Machine-learning estimates, not calculations

surrogate HSE06 predicts that Ca in place of one Al atom paired with a K_i interstitial in α-Al2O3 has an equilibrium binding energy at the conduction band's bottom of 0.2 eV.
ML-r2SCAN gives interstitial Al carrying total charge +1 in LiTaO3 (rhombohedral) an activation energy for migration of 1.52 eV.
estimated HSE06 gives one Cl atom in an interstitial position paired with a single Ga atom replacing Ge at nearest-neighbour distance in rutile GeO2 a binding energy with pair and constituents neutral of 4.28 eV.
ML-r2SCAN predicts that the interstitial Ar atom carrying total charge 0 in AlN (space group P63mc) (wurtzite) has a kinetic barrier to long-range diffusion of 0.98 eV.
estimated HSE06 predicts that Mo at a site normally held by Zr paired with a single H interstitial at nearest-neighbour distance in monoclinic ZrO2 (remark: shallow levels aren't counted) has a transition level above valence band (-2/-3) of 5.21 eV.
surrogate r2SCAN gives the +1 state of diffusing Pt interstitials in ZnTe (space group F-43m) (zinc-blende) an activation energy for migration of 0.46 eV.
ML-predicted HSE06 gives an interstitial C atom adjacent to substitutional Si on the La site in A-type La2O3 a E_B (neutral) of 2.73 eV.
ML-estimated r2SCAN gives Fe on interstitial sites with charge +2 in TiO2 (space group P42/mnm) (rutile) a hopping barrier for long-range diffusion of 1.1 eV.